Machine-learning estimates, not calculations

crystal, functional, work of separation (WoS) [J m⁻²]
I4/mcm diiron boride (001)/Pm-3m TiRu(111) interface, ML-estimated r²SCAN+rVV10, 4.42